Surrogate-model predictions

Y at a Mg site beside F in place of one O atom in rock-salt MgO was studied in ML-HSE06, where its complex binding energy, F_O(+1) + Y_Mg(0) + e⁻ → F_O–Y_Mg(0) equals 0.78 eV. Within surrogate HSE06, the Fe_Hf-S_O pair in monoclinic HfO2 is found to have a binding energy for Fe_Hf(0) + S_O(+2) → Fe_Hf–S_O(+2) of 2.41 eV.